Estimated by a model fitted to DFT

Fe(110) on HfSi2(111) (C49 structure) by ML-r²SCAN+rVV10 (remark: this method has passed no lab check, and failed one on pairs that react) → ideal work of separation 4.01 J/m²
Ir2Si (001)/Bi2TeO5 (100) interface by ML-r²SCAN+rVV10 (remark: this method failed a lab check: work of separation) → ideal work of separation 1.07 J/m²
Ag2F (10-10)/SrF2 (111) interface by ML-r²SCAN+rVV10 (remark: this method failed a lab check: work of separation) → ideal work of separation 0.54 J/m²
Nb (111)/Mo (111) interface by ML-r²SCAN+rVV10 → ideal work of separation 6.84 J/m²
Mg (0001)/Zr (10-11) interface by ML-r²SCAN+rVV10 → ideal work of separation 2.19 J/m²
ZrMo2 (111)/CaGe2O5 (010) interface by ML-r²SCAN+rVV10 (remark: this method failed a lab check: work of separation) → ideal work of separation 2.67 J/m²
LaCd (110)/Pt2B (0001) interface by ML-r²SCAN+rVV10 → ideal work of separation 3.38 J/m²
Li3As (10-10)/Ag2BaS2 (0001) interface by ML-r²SCAN+rVV10 → ideal work of separation 1.19 J/m²
Hf2S (10-10)/Ta2AlC (0001) interface by ML-r²SCAN+rVV10 → ideal work of separation 3.61 J/m²
P63/mmc CuAlO2(10-10) on I4mm BaSrTi2O6(110) [perovskite (100)] by ML-r²SCAN+rVV10 → ideal work of separation 0.98 J/m²
SrSn (010)/CoGa3 (111) interface by ML-r²SCAN+rVV10 → ideal work of separation 1.17 J/m²
CoSi (001) (FeSi structure)/AgMg (110) interface by ML-r²SCAN+rVV10 (remark: this method has passed no lab check, and failed one on pairs that react) → ideal work of separation 2.41 J/m²
Ibam Ba2ZnSb2(110) on R-3m CuInO2(01-12) by ML-r²SCAN+rVV10 → ideal work of separation 0.68 J/m²
C2/m MnPS3(001) on P63mc AlN(0001)B by ML-r²SCAN+rVV10 → ideal work of separation 0.92 J/m²
ScSb (100)/MoP (0001) interface by ML-r²SCAN+rVV10 → ideal work of separation 3.2 J/m²
PdGa (110)/cubic SrZrO3 (100) interface by ML-r²SCAN+rVV10 (remark: this method failed a lab check: work of separation) → ideal work of separation 1.3 J/m²
CaMoO4 (001)/Rb2PtC2 (10-10) interface by ML-r²SCAN+rVV10 → ideal work of separation 0.48 J/m²
Fm-3m Co2MnSi(110) on I4/m Ti4O5(101) by ML-r²SCAN+rVV10 → ideal work of separation 3.15 J/m²
Au (110)/YVO4 (110) interface by ML-r²SCAN+rVV10 (remark: this method failed a lab check: work of separation) → ideal work of separation 0.69 J/m²
tetragonal YSi2 (101)/Sr3As4 (010) interface by ML-r²SCAN+rVV10 (remark: this method failed a lab check: work of separation) → ideal work of separation 1.17 J/m²
P4/mbm YB4(001) on P42/mnm ZnF2(110) by ML-r²SCAN+rVV10 (remark: this method failed a lab check: work of separation) → ideal work of separation 2.41 J/m²
ZrIr3 (100)/NbIr (100) interface by ML-r²SCAN+rVV10 → ideal work of separation 5.57 J/m²
V3B4 (001)/YB2 (11-20) interface by ML-r²SCAN+rVV10 → ideal work of separation 3.84 J/m²
Ta5N6 (10-10)/Nb2Se3 (10-1) interface by ML-r²SCAN+rVV10 → ideal work of separation 1.79 J/m²
RbHgF3 (100)/XeF2 (101) interface by ML-r²SCAN+rVV10 → ideal work of separation 0.34 J/m²
V2AlC (0001)/Au2O3 (110) interface by ML-r²SCAN+rVV10 (remark: this method failed a lab check: work of separation) → ideal work of separation 6.63 J/m²
P42/mnm CrO2(110) on Pm-3m ScPt3(110) by ML-r²SCAN+rVV10 → ideal work of separation 2.39 J/m²
Fm-3m ZrC(100) on Fd-3m TiW(111) [bcc (111)] by ML-r²SCAN+rVV10 → ideal work of separation 3.23 J/m²
Fddd BaAu2P4(011) on Pnnm OsSb2(010) by ML-r²SCAN+rVV10 → ideal work of separation 1.46 J/m²
ReB2 (11−20) (rhenium diboride structure)/CoAl (110) interface by ML-r²SCAN+rVV10 (remark: this method has passed no lab check, and failed one on pairs that react) → ideal work of separation 4.49 J/m²
HfSi2 (010)/PtS (110) interface by ML-r²SCAN+rVV10 (remark: this method failed a lab check: work of separation) → ideal work of separation 3.43 J/m²
Fm-3m Pt(111) on Fddd TiSi2(111) by ML-r²SCAN+rVV10 → ideal work of separation 4.14 J/m²